# A fitted model's guesses for known or invented materials (not simulated directly)

## SnSb2O6 (C2/c), substitutional N on the O site
ML-HSE06 hybrid DFT results
remark: further charges may be stable
E(-1/0) - E_VBM: 0.73 eV

## SnHgTl2Se4 (I-42m), Se monovacancy
ML-r2SCAN with HSE06 band edges results
remark: further charges may be stable
E(-1/0) - E_VBM: 0.99 eV